# ML estimates for materials that may not exist (not calculations)

| Compound | Symmetry | Case | Method | Remark | Result |
|---|---|---|---|---|---|
| ordered Cs1.5K0.5NaAs | P3m1 | - | ML-r²SCAN+rVV10 | - | shear modulus 6.9 GPa |
| Ga2(AsO4)(PO4) | P3221 | - | ML-r2SCAN | - | shear modulus 25.7 GPa |
| monolayer MoTe2 on Tl(0001) | - | - | ML-r²SCAN+rVV10 | - | unrelaxed work of separation 0.48 J/m² |
| MgZrBi | P4/nmm | - | ML-r2SCAN | - | bulk modulus 65 GPa |
| Mn2TiF8 | C2/m | - | ML-r²SCAN+U | - | hole mass 11.6 m_e |
| Co(0001)/Li2O(111) (antifluorite type) interface | - | - | ML-r²SCAN+rVV10 with HSE06 band edges | - | electron barrier 5.21 eV |
| ScAu on CdZnTe2(001) | - | - | ML-r2SCAN | - | interface energy -0.02 J/m² |
| SbRhW3S15 | Imm2 | - | ML-HSE06 | - | electronic permittivity 6.32 |
| orthorhombic CuSbS2(001)/tetragonal ZnGeAs2(100) interface | - | - | ML-r²SCAN+rVV10 | this method failed a lab check | work of separation 0.61 J/m² |
| YAl3N4 | Cm | Sm on the Y site, growth conditions giving the lowest defect formation energy | ML-r²SCAN with HSE06 band edges | further charges may be stable | formation energy with Fermi level in mid gap 0.29 eV |
| Sn3Se | Pmm2 | - | ML-r²SCAN+rVV10 | - | shear modulus 23.0 GPa |
| ordered Hg0.5Mg0.5PtO3 | Cmmm | - | ML-r2SCAN | - | bulk modulus 189 GPa |
| Lu15ZrSc2Ge9B6 | R3m | - | ML-r2SCAN | - | bulk modulus 89 GPa |
| Zn6Cd5Cu4Hg25S40 | P1 | - | ML-GW (G0W0 from r²SCAN) | - | estimated band gap 0.42 eV |
| Pm-3m AuZn(110) on P63/mmc CaIn2P2(10-10) | - | - | ML-r²SCAN+rVV10 with HSE06 band edges | this method failed a lab check | electron barrier 1.50 eV |
| Sc5Zr | P-62m | (11-21) surface | ML-r2SCAN | - | adsorption energy of CO by r2SCAN -3.88 eV |
| Mo6Sn2O | P-3m1 | (0001) facet | ML-r2SCAN | - | work function 5.05 eV |
| Zn12AgPd3Au16 | P3m1 | - | ML-r2SCAN | - | plasma frequency 6.62 eV |
| NaTl4Nb3O14 | R-3m | - | ML-r2SCAN | - | estimated band gap 1.02 eV |
| cubic LiF(100)/tetragonal PbTiO3(100) interface | - | - | ML-r²SCAN+rVV10 | this method failed a lab check | work of separation 1.02 J/m² |
| NbSb2Te2WO12 | Pna21 | - | ML-r²SCAN+rVV10 | - | formation energy -1.79 eV per atom |
| cubic Si(111)/trigonal Ba5Nb4O15(0001) heterostructure | - | - | ML-r²SCAN+rVV10 with HSE06 band edges | - | valence offset (film less substrate) 1.13 eV |
| Ac3ZrO | Pm-3m | - | ML-PBEsol | - | bulk modulus 54 GPa |
| a-SiO2/a-HfO2 heterostructure with a ternary oxide interlayer of 50 cation% Be and 50 cation% Mg | - | - | ML-r2SCAN | a learned potential made the glass; this method failed a lab check; the HfO2 is largely crystalline | threshold shift -0.148 V |